# Properties predicted by machine learning for materials that may not exist (not first-principles results)

C24H20AlCl4P (space group I-4) by ML-r²SCAN+rVV10 → splitting between the lowest and second-lowest conduction bands 0.03 eV
C7H4N2F2 (space group P-1) by ML-r²SCAN+rVV10 → splitting between the lowest and second-lowest conduction bands 0.15 eV
C6H16Ag2Cl4P2 (space group P2_1/c) by ML-r²SCAN+rVV10 → splitting between the lowest and second-lowest conduction bands 0.11 eV
SnHgTl2Br4 (space group C2/m) by ML-r²SCAN+rVV10 → splitting between the lowest and second-lowest conduction bands 0.87 eV
Rb6Y3Sn3Te11Au5 (space group P2_1/m) by ML-r²SCAN+rVV10 → splitting between the lowest and second-lowest conduction bands 0.17 eV
Li2NaAl2As3O12 (space group P-3) by ML-r2SCAN → splitting between the lowest and second-lowest conduction bands 1.45 eV
Ti3Ca2S8 (space group C2/m) by ML-r2SCAN → splitting between the lowest and second-lowest conduction bands 0.08 eV
C10H12F4O5Cr2Mn (space group C2/c) by ML-r²SCAN+rVV10 → splitting between the lowest and second-lowest conduction bands 0.00 eV
In2Cu2ZrSe5 (space group C2/m) by ML-r²SCAN+rVV10 → splitting between the lowest and second-lowest conduction bands 0.60 eV
C4H12I4PtS2 (space group P2_1/c) by ML-r²SCAN+rVV10 → splitting between the lowest and second-lowest conduction bands 0.01 eV
Zr2TlSn4I13Br4 (space group P-1) by ML-r²SCAN+rVV10 → splitting between the lowest and second-lowest conduction bands 0.04 eV
Sc2AsPO6 (space group P63/mmc) by ML-r2SCAN → splitting between the lowest and second-lowest conduction bands 0.04 eV